These calculated values have been blurred a little, so none is exact.

Checked the approximate r²SCAN 3D migration barrier for interstitial lanthanum diffusion in wurtzite zinc oxide (3+ charge state) (remark: In r2SCAN a form with the displaced host atom further from the guest, or the host further rearranged, lies up to 0.5 eV below the lowest compact form) and got 0.86 eV.
Turning to B migration by the vacancy mechanism in GaSb (F-43m, zinc-blende, on Ga's site, paired with a vacancy of Ga, charge -3), the approximate HSE highest solute-jump saddle-point energy E_sp amounts to about 2.30 eV.
The pairing energy (positive = bound) for (F_O–Fe_Ga)^{0} formed from F_O^{+1} + Fe_Ga^{-1} for F on O's site next to Fe on Ga's site in beta-Ga2O3 (C2/m), according to approximate PBE0, is about 0.84 eV.
For the Ge/Si0.25Ge0.75(001) heterojunction with Cl incorporated interstitially at the interface (2D concentration of 1.59×10¹⁴ atoms per cm²) (remark: another sort of site lies lower; the alloy is an ordered stand-in), the dopant segregation energy (interface minus Ge bulk) at the approximate r²SCAN level of theory is -0.2 eV.
For MoSe2(0001) (P63/mmc) covered by As2Te3(100) (C2/m), the CBO (As2Te3 − MoSe2) at the approximate r²SCAN+rVV10 with HSE06 band edges level of theory is about -0.2 eV.
